Rough figures, taken from calculations and perturbed at random

ZnS, interstitial Ge atoms, q = 0, zinc-blende
functional: approximate HSE06
migration barrier (in all three dimensions): 0.29 eV

diamond, substitutional Si on the C sublattice diffusing with a C vacancy carrying total charge -2
functional: approximate r2SCAN
hopping barrier for long-range diffusion (in all three dimensions): 7.81 eV